ML-r2SCAN+rVV10 gives amorphous Ti67Hf21Ni12 oxide (remark: a learned potential made the glass) a Young's modulus of elasticity of 129 GPa.
ML-r2SCAN+rVV10 predicts that amorphous Al51V29La20 oxide (remark: a learned potential made the glass) has a Young's modulus of elasticity of 99 GPa.
ML-r2SCAN+rVV10 predicts that non-crystalline Hf18.5Y17.8O63.7 (remark: a learned potential made the glass) has a Young's modulus of elasticity of 131 GPa.
ML-r2SCAN+rVV10 gives non-crystalline Hf31.4Sr2.5Y1.8O57.3N7.1 (remark: a learned potential made the glass) a Young's modulus of elasticity of 141 GPa.
ML-r2SCAN+rVV10 predicts that amorphous Si80Sr20 oxynitride with 20% N (remark: a learned potential made the glass) has a Young's modulus of elasticity of 84 GPa.
ML-r2SCAN+rVV10 gives non-crystalline TaH (atomic ratio Ta:H = 79:21, 2.110 g/cm3) (remark: a learned potential made the glass) a Young's modulus of elasticity of 158 GPa.
ML-r²SCAN predicts that amorphous Co53Al41W6 (remark: a learned potential made the glass; the modulus is about 15% above a fully relaxed glass's) has a Young's modulus of elasticity of 164 GPa.
ML-r2SCAN+rVV10 predicts that amorphous As30Sb8Te62 (remark: a learned potential made the glass) has a Young's modulus of elasticity of 20 GPa.
ML-r2SCAN+rVV10 predicts that amorphous Sb29Ge29Si5S37 (remark: a learned potential made the glass) has a Young's modulus of elasticity of 32 GPa.
ML-r2SCAN+rVV10 predicts that non-crystalline AlCoSiH (atomic ratio Al:Co:Si:H = 23:10:60:7, 2.788 g/cm3) (remark: a learned potential made the glass) has a Young's modulus of elasticity of 150 GPa.
ML-r2SCAN+rVV10 gives amorphous In58Si17W14Al11 oxide (remark: a learned potential made the glass) a Young's modulus of elasticity of 90 GPa.
ML-r²SCAN predicts that a-CoCrSiB (atomic ratio Co:Cr:Si:B = 80:10:5:5) (remark: a learned potential made the glass; the modulus is about 15% above a fully relaxed glass's) has a Young's modulus of elasticity of 158 GPa.
ML-r2SCAN+rVV10 predicts that non-crystalline Si25.3Zr4.3Hf3.7O66.7 (remark: a learned potential made the glass) has a Young's modulus of elasticity of 70 GPa.
ML-r²SCAN predicts that a-CuBaZrCo (atomic ratio Cu:Ba:Zr:Co = 48:21:17:14) (remark: a learned potential made the glass; the modulus is about 15% above a fully relaxed glass's) has a Young's modulus of elasticity of 38 GPa.
ML-r2SCAN+rVV10 gives a-GaSnSb (atomic ratio Ga:Sn:Sb = 55:20:25) (remark: a learned potential made the glass) a Young's modulus of elasticity of 54 GPa.
ML-r2SCAN+rVV10 predicts that amorphous Hf44Ge32Zr24 oxide (remark: a learned potential made the glass) has a Young's modulus of elasticity of 117 GPa.
ML-r2SCAN+rVV10 gives non-crystalline W11Te10.3La10O68.7 (remark: a learned potential made the glass) a Young's modulus of elasticity of 46 GPa.
ML-r2SCAN+rVV10 gives a-TaAl (atomic ratio Ta:Al = 56:44, 2.143 g/cm3) (remark: a learned potential made the glass) a Young's modulus of elasticity of 163 GPa.
ML-r2SCAN+rVV10 gives non-crystalline SiCO (atomic ratio Si:C:O = 47:47:6, 2.719 g/cm3) (remark: a learned potential made the glass) a Young's modulus of elasticity of 260 GPa.
ML-r²SCAN predicts that a-ZrWTi (atomic ratio Zr:W:Ti = 80:15:5) (remark: a learned potential made the glass; the modulus is about 15% above a fully relaxed glass's) has a Young's modulus of elasticity of 70 GPa.
ML-r2SCAN+rVV10 gives non-crystalline La27.3Lu9.8Sr3.7O59.3 (remark: a learned potential made the glass) a Young's modulus of elasticity of 79 GPa.
ML-r2SCAN+rVV10 predicts that non-crystalline In33.5Ti5.4O61.1 (remark: a learned potential made the glass) has a Young's modulus of elasticity of 109 GPa.
ML-r2SCAN+rVV10 gives non-crystalline B22.4Ta12.6O65 (remark: a learned potential made the glass) a Young's modulus of elasticity of 58 GPa.
ML-r2SCAN+rVV10 gives amorphous Pb60Si22Ti18 oxide (remark: a learned potential made the glass) a Young's modulus of elasticity of 41 GPa.